{"formula": "BaSi2-type barium digermanide", "case": "Ge-site Pb (Pb_Ge), in the growth environment that most promotes this defect", "xc": "ML-r²SCAN with HSE06 band edges", "remark": "further charges may be stable", "formation energy with Fermi level in mid gap [eV]": 0.29}
{"formula": "tetragonal Pt4CdS5", "sg": "No. 119", "case": "Pt-site Ru (Ru_Pt), in the growth environment that most promotes this defect", "xc": "ML-r²SCAN+rVV10 with HSE06 band edges", "remark": "further charges may be stable", "formation energy with Fermi level in mid gap [eV]": 0.98}
{"formula": "cubic PbSr6O8", "sg": "No. 225", "case": "Sr vacancy (V_Sr), in the growth environment that most promotes this defect", "xc": "ML-r²SCAN with HSE06 band edges", "remark": "further charges may be stable", "formation energy with Fermi level in mid gap [eV]": 2.73}
{"formula": "monoclinic InLaGeS4", "sg": "No. 4", "case": "Ge-site As (As_Ge), in the growth environment that most promotes this defect", "xc": "ML-r²SCAN+rVV10 with HSE06 band edges", "remark": "further charges may be stable", "formation energy with Fermi level in mid gap [eV]": 1.07}
{"formula": "orthorhombic magnesium sulphate", "sg": "No. 63", "case": "O-site As (As_O), in the growth environment that most promotes this defect", "xc": "ML-r²SCAN with HSE06 band edges", "remark": "further charges may be stable", "formation energy with Fermi level in mid gap [eV]": 5.20}
{"formula": "triclinic Mo3CaSe4", "sg": "No. 2", "case": "Se-site Cl (Cl_Se), in the growth environment that most promotes this defect", "xc": "ML-r²SCAN with HSE06 band edges", "remark": "further charges may be stable", "formation energy with Fermi level in mid gap [eV]": 1.04}
{"formula": "cubic Al7InAs8", "sg": "No. 216", "case": "As antisite on the Al site (As_Al), in the growth environment that most promotes this defect", "xc": "ML-r²SCAN with HSE06 band edges", "remark": "further charges may be stable", "formation energy with Fermi level in mid gap [eV]": 1.47}
{"formula": "CsHSeO4", "sg": "P21/c", "case": "H vacancy, in the growth that favours it most", "xc": "ML-r²SCAN with HSE06 band edges", "remark": "further charges may be stable", "formation energy with Fermi level in mid gap [eV]": 0.96}
{"formula": "orthorhombic Nb4CsBr11", "sg": "No. 51", "case": "Br-site Te (Te_Br), in the growth environment that most promotes this defect", "xc": "ML-r²SCAN+rVV10 with HSE06 band edges", "remark": "further charges may be stable", "formation energy with Fermi level in mid gap [eV]": 0.37}
{"formula": "orthorhombic calcium bismuth niobate", "sg": "No. 36", "case": "O-site N (N_O), in the growth environment that most promotes this defect", "xc": "ML-r²SCAN with HSE06 band edges", "remark": "further charges may be stable", "formation energy with Fermi level in mid gap [eV]": 3.33}
{"formula": "ZnBe2Se3", "sg": "Cc", "case": "N on Se's site, in the growth that favours it most", "xc": "ML-r²SCAN with HSE06 band edges", "remark": "further charges may be stable", "formation energy with Fermi level in mid gap [eV]": 1.24}
{"formula": "triclinic arsenic(III) sulfide", "sg": "No. 2", "case": "As-site Ta (Ta_As), in the growth environment that most promotes this defect", "xc": "ML-r²SCAN+rVV10 with HSE06 band edges", "remark": "further charges may be stable", "formation energy with Fermi level in mid gap [eV]": 3.00}